Estimates for ideal, clean interfaces

P3̄m1 Co₂AlSi₂(0001) on I4̄2d CuGaSe₂(101) by ML-predicted r²SCAN+rVV10 (remark: this method failed a lab check: work of separation) => ideal work of separation (W_sep) 1.2 J m⁻²
Im3̄m Nb(100) on I4/mcm Mo₅Ge₃(100) by ML-predicted r²SCAN+rVV10 => ideal work of separation (W_sep) 3.3 J m⁻²